Machine-learning estimates for real and hypothetical materials (not calculations):

compound; symmetry; theory; solar absorptance of an opaque sample [%]
MgAu2Al; Pnma, orthorhombic; ML-r2SCAN; 27.1
Y4Fe2Rh; R-3m; ML-r2SCAN; 44.4
NiZnGa; Pmmm, orthorhombic; ML-r2SCAN; 37.8
Ca4Zr9V3Ge4; I4/m, tetragonal; ML-r2SCAN; 45.1
Zr6Co2N; P21/c; ML-r2SCAN; 43.3
Ca4Pd3Al; Pmm2, orthorhombic; ML-r2SCAN; 38.3
La2Pd2Zn3; C2/m, monoclinic; ML-r2SCAN; 38.4
La3Pd3Zn8; Immm, orthorhombic; ML-r2SCAN; 34.9
ZrCo9Sb2; P4/mmm; ML-r2SCAN; 40.8
Mg2CrGa3; Cm; ML-r2SCAN; 37.4
Ir2Au3; Fm-3m; ML-r2SCAN; 26.2
Au4NiSn12; P6/mmm; ML-r2SCAN; 23.3
PdAu2Mg3; P4/mmm, tetragonal; ML-r2SCAN; 16.3
Pd2ZrAg; P6_3/mmc, hexagonal; ML-r2SCAN; 46.8
Zr12Sc4In9Sn3Pd8; Fm-3, cubic; ML-r2SCAN; 45.9
In2CoPdGe4; Amm2; ML-r2SCAN; 37.7
YTe; P4/nmm, tetragonal; ML-r2SCAN+rVV10; 55.6
In9Zn2Sn; P4/mmm, tetragonal; ML-r2SCAN; 9.2
NbVRu; Imma, orthorhombic; ML-r2SCAN; 36.3
NbZn2; Imma, orthorhombic; ML-r2SCAN; 44.7
La2Sc2MnAl2Ge3; C2/m; ML-r2SCAN; 49.1
AlGa2Te4; P-42m, tetragonal; ML-r2SCAN+rVV10; 67.8
Y5Si2Bi2; Cmce, orthorhombic; ML-r2SCAN+rVV10; 55.4
Y4NiV2Al; R-3m, rhombohedral; ML-r2SCAN; 47.8
Ca4GdNi2Ag4Au8; C2/m, monoclinic; ML-r2SCAN; 34.8
AgCd3; I4/mmm, tetragonal; ML-r2SCAN; 17.3
MgSnP; F-43m, cubic; ML-r2SCAN; 61.5
Ba3Sr3Ga4Sn2Au6; P2_12_12_1, orthorhombic; ML-r2SCAN; 44.8
Ta4Nb3V; Pmmm, orthorhombic; ML-r2SCAN; 34.7
Y3In8Cu12H; R3m, rhombohedral; ML-r2SCAN; 35.1
Ba2In4Sb; I4/mmm; ML-r2SCAN+rVV10; 39.4
Cu3Al2; C2/m, monoclinic; ML-r2SCAN; 30.9